Estimates for ideal, clean interfaces

crystal; method; remark; result
cubic InP(110) on a rhombohedral KTbS2(0001) substrate; estimated r²SCAN+rVV10; -; ideal work of separation (W_sep) 0.23 J/m²
cubic ScSe(100) on an orthorhombic Sr3As4(010) substrate; estimated r²SCAN+rVV10; this method failed a lab check: work of separation; ideal work of separation (W_sep) 0.57 J/m²
monoclinic HfTe3(001) on an orthorhombic SrHfO3(001) substrate; estimated r²SCAN+rVV10; this method failed a lab check: work of separation; ideal work of separation (W_sep) 0.44 J/m²
cubic ZrC(100) on a rhombohedral Mo3Te4(10-11) substrate; estimated r²SCAN+rVV10; -; ideal work of separation (W_sep) 0.83 J/m²
tetragonal In(001) on an orthorhombic NbB(111) substrate; estimated r²SCAN+rVV10; -; ideal work of separation (W_sep) 2.44 J/m²
Cmcm NiB(111) on R-3m NaScO2(10-14); estimated r²SCAN+rVV10; this method failed a lab check: work of separation; ideal work of separation (W_sep) 0.96 J/m²
Tl(0001)/WC-terminated W2C(110); estimated r²SCAN+rVV10; this method has passed no lab check, and failed one on pairs that react; separation work 1.73 J/m²
cubic ThN(111) on a cubic Mo3Ge(111) substrate; estimated r²SCAN+rVV10; -; ideal work of separation (W_sep) 3.54 J/m²
Pm-3m RuAl(100) on P4/nmm NdOCl(001); estimated r²SCAN+rVV10; this method failed a lab check: work of separation; ideal work of separation (W_sep) 0.89 J/m²
tetragonal MoO2(100) on a monoclinic Pd7Se2(100) substrate; estimated r²SCAN+rVV10; -; ideal work of separation (W_sep) 1.18 J/m²
cubic NdTe(100) on a cubic Ca3PN(110) substrate; estimated r²SCAN+rVV10; this method failed a lab check: work of separation; ideal work of separation (W_sep) 0.86 J/m²
rhombohedral Mo3Te4(11-20) on a hexagonal VB2(10-11) substrate; estimated r²SCAN+rVV10; -; ideal work of separation (W_sep) 0.69 J/m²
cubic V3Sb(110) on a cubic LaH2(111) substrate; estimated r²SCAN+rVV10; -; ideal work of separation (W_sep) 2.42 J/m²
R-3m KYS2(0001) on Cmcm La3TaO7(110); estimated r²SCAN+rVV10; -; ideal work of separation (W_sep) 1.72 J/m²
Fddd Sc2Se3(001) on Pnma Cd2GeAs4(001); estimated r²SCAN+rVV10; -; ideal work of separation (W_sep) 0.49 J/m²
hexagonal Mo2GaC(0001) on an orthorhombic YAlO3(110) substrate; estimated r²SCAN+rVV10; this method failed a lab check: work of separation; ideal work of separation (W_sep) 1.83 J/m²